Machine-learning estimates for possibly hypothetical materials.

## GaW3CN4 (R3m)
ML-DFT-r2SCAN results
compression modulus: 264 GPa